Approximate values from a learned model for real and hypothetical materials (not calculations).

ML-DFT (r2SCAN) run on monoclinic Nb4ZrSr3Cl2O14 (001) surface in P2 finished: ionisation energy = 7.58 eV
ML-hybrid DFT (HSE06) run on rhombohedral TaInMg2O6 (11-23) surface in R3, from the bulk band edges finished: ionisation energy = 8.19 eV
ML-r2SCAN+rVV10 with HSE06 band edges run on Mo(110)–1L MoSi2N4 interface (remark: this method failed a lab check) finished: Ec − EF at the interface = -0.05 eV
ML-DFT (r2SCAN) run on a-HfSiO4 covered by Ti3Be, with 7 O/nm² at the interface (remark: a learned potential made the glass) finished: ideal work of separation with unrelaxed surfaces = 2.08 J m-2